{"compound": "Sn7Al(331) surface", "space_group": "Fm-3m, no. 225", "method": "ML-r²SCAN", "surface energy [J/m²]": 0.48}
{"compound": "NiRe in contact with a-ZrO2", "method": "ML-r²SCAN", "remark": "a learned potential made the glass; this method failed a lab check", "effective work function [eV]": 4.32}
{"compound": "Fe2In2S5", "space_group": "P2/c, no. 13", "method": "ML-r²SCAN", "electronic permittivity": 8.1}
{"compound": "Zn2SiO4", "space_group": "Pnma, no. 62", "system": "Co dopant on a Zn site", "method": "ML-DD-RSH-CAM", "remark": "further charges may be stable", "transition level above valence band (0/-1) [eV]": 6.61}
{"compound": "non-crystalline SiHfLaON (18.6 at.% Si, 9.9 at.% Hf, 9.5 at.% La, 43.4 at.% O and 18.6 at.% N)", "method": "ML-r2SCAN with HSE06's shift", "remark": "a learned potential made the glass; this method failed a lab check", "predicted Tauc gap [eV]": 4.35}
{"compound": "single-layer phosphorene on a Ru (0001) electrode", "method": "ML-r2SCAN+rVV10", "unrelaxed work of separation [J/m²]": 3.80}
{"compound": "amorphous SiO2/HfO2 with an oxide layer of Sc, at 3.6×10¹⁴ cations/cm²", "method": "ML-r²SCAN", "remark": "a learned potential made the glass; this method failed a lab check; the HfO2 is largely crystalline", "threshold shift [V]": -0.118}
{"compound": "non-crystalline silicon scandium lanthanum oxide (Si0.55Sc0.35La0.1O1.775)", "method": "ML-r²SCAN", "remark": "a learned potential made the glass", "formation energy [eV/atom]": -3.26}
{"compound": "CaAl2PtAu3", "space_group": "P-42m, no. 111", "method": "ML-r²SCAN", "plasma frequency [eV]": 5.23}
{"compound": "Y3Al3Nd2O12", "space_group": "Ia-3d, no. 230", "method": "ML-r²SCAN", "formation energy [eV per atom]": -3.63}
{"compound": "non-crystalline Zr-N (32 at.% N, balance Zr, 2.591 g/cm3)", "method": "ML-r²SCAN", "remark": "a learned potential made the glass", "static dielectric constant": 17.8}
{"compound": "bct In", "system": "dilute Ge impurity", "method": "ML-r²SCAN", "heat of solution from its element [eV]": 0.75}
{"compound": "Ba2Cu2ScF12(001) surface", "space_group": "P-1, no. 2", "system": "from the bulk band edges", "method": "ML-r2SCAN+U", "ionization potential [eV]": 7.22}
{"compound": "BeH2(110) surface", "space_group": "P4_2/mnm, no. 136", "method": "ML-r²SCAN", "surface energy [J/m²]": 0.40}
{"compound": "Mg5ScIn2N2O2", "space_group": "P2", "method": "ML-GGA-PBEsol", "bulk modulus [GPa]": 85}
{"compound": "hexagonal MoSe2 (0001)/cubic V3Ge (100)", "method": "ML-r2SCAN+rVV10", "remark": "this method failed a lab check", "work of separation [J/m²]": 1.36}
{"compound": "cubic TmTl (110)/monoclinic NdNbO4 (22-1), lattice match 3", "method": "ML-r2SCAN+rVV10", "remark": "this method failed a lab check", "work of separation [J/m²]": 1.74}
{"compound": "Si8H6O6Ca", "space_group": "P-1, no. 2", "method": "ML-HSE06", "predicted band gap [eV]": 3.29}
{"compound": "Ba3Au3InO6", "space_group": "R-3m", "system": "interstitial H", "method": "ML-HSE06", "remark": "further charges may be stable", "transition level above valence band (+1/0) [eV]": 2.08}
{"compound": "Rb2Fe2O3", "space_group": "Cm", "method": "ML-r2SCAN+U", "formation energy [eV per atom]": -1.49}
{"compound": "HfMo2C3", "space_group": "P-3m1, no. 164", "method": "ML-r²SCAN", "remark": "without LO-TO splitting", "highest zone-center phonon frequency [cm⁻¹]": 700}
{"compound": "ZnAs2", "space_group": "P2_1/c, no. 14", "system": "Ir dopant on an As site, under the most favorable growth conditions for the defect", "method": "ML-r2SCAN with HSE06 band edges", "remark": "further charges may be stable", "formation energy with Fermi level in mid gap [eV]": 2.59}
{"compound": "Cs2ZnV4O14·2H2O", "space_group": "P-1, no. 2", "method": "ML-r²SCAN", "static dielectric constant": 7.0}
{"compound": "β-In0.5Ga1.5O3/β-Al0.25In0.5Ga1.25O3 on β-AlIn0.5Ga0.5O3(010)", "method": "an ML model of a dielectric-dependent hybrid with spin–orbit coupling", "remark": "this method failed a lab check", "electron barrier from the first layer into the second [eV]": 0.20}
{"compound": "Si1−xGex (x = 0.125)/Ge1−xSnx (x = 0.09375) heterostructure, coherently strained to (001)-oriented In0.6875Al0.3125P", "method": "ML-HSE06 with spin–orbit coupling", "remark": "this method failed a lab check", "electron barrier from the first layer into the second [eV]": 0.43}
{"compound": "Cs2K4ZnPo4(211) surface", "space_group": "Fm-3m, no. 225", "system": "from the bulk band edges", "method": "ML-HSE06", "ionization potential [eV]": 3.84}
{"compound": "MgZn7Te8", "space_group": "F-43m, no. 216", "method": "ML-r2SCAN+rVV10", "remark": "without LO-TO splitting", "highest zone-center phonon frequency [cm⁻¹]": 268}
{"compound": "amorphous Te58Zr42 oxide", "method": "ML-r2SCAN+rVV10", "remark": "a learned potential made the glass", "density [g/cm³]": 5.28}
{"compound": "Ta2AlC on InAlAs2(110)", "method": "ML-r2SCAN with HSE06 band edges", "remark": "this method failed a lab check", "electron barrier [eV]": 0.20}
{"compound": "single-layer MoSSe (S side down) on a PdTe2 electrode", "method": "ML-r2SCAN+rVV10 with HSE06 band edges", "remark": "this method failed a lab check", "electron barrier [eV]": 0.49}
{"compound": "Bi2WO6", "space_group": "P2/c, no. 13", "method": "ML-r²SCAN", "mean lattice thermal conductivity with one isotope of each element at 300 K by the Boltzmann equation in r2SCAN [W/(m K)]": 1.77}
{"compound": "Ti15VS32", "space_group": "R-3m, no. 166", "system": "one vanadium and one titanium atom with their lattice sites swapped, charge: 0", "method": "ML-r2SCAN+rVV10", "energy to exchange two nearby atoms [eV]": 0.21}